Estimated by a model fitted to DFT

formula, system, theory, binding energy (positive if they attract) (As_Si(+1) + In_C(0) → As_Si–In_C(+1)) [eV]
4H-SiC, complex formed by an In-for-C substitution and an As-for-Si substitution, ML-HSE06, 0.55